{"compound": "Zr3Mn2Au", "space_group": "No. 123", "method": "ML-r2SCAN", "shear modulus G [GPa]": 35.0}
{"compound": "Al0.875Ga0.125As/Al0.0625Ga0.9375As on AlP(001)", "method": "ML-HSE06+SOC", "remark": "this method failed a lab check", "valence band step from the second layer to the first layer [eV]": -0.50}